monolayer GeSe on ZrSiTe | ML-r2SCAN+rVV10 | unrelaxed work of separation: 0.33 J/m²